ML estimates for materials that may not exist.

Calculations on Na3Co3Ag intermetallic in P-6m2 with ML-DFT-r2SCAN yield a modulus of elasticity of 45 GPa.

With ML-DFT-r2SCAN, we obtain for Y3Mg3Ir2Re intermetallic in P-62m a modulus of elasticity of 104 GPa.

Calculations on CoGeSb4O10 in Pca21 with ML-DFT-r2SCAN yield a modulus of elasticity of 86 GPa.

Calculations on the palladium tantalum sulfide Pd2Ta9S6 in P-62m with ML-DFT-r2SCAN yield a modulus of elasticity of 143 GPa.